## Zr0.6Al0.4O1.8 in contact with 1L-MoS2
ML-r²SCAN with hybrid band edges results
remark: a learned potential made the glass; this method failed a lab check
conduction band offset (Zr0.6Al0.4O1.8 relative to MoS2): 2.06 eV

## ScCr2B6 (No. 191)
ML-r²SCAN results
shear modulus μ: 216 GPa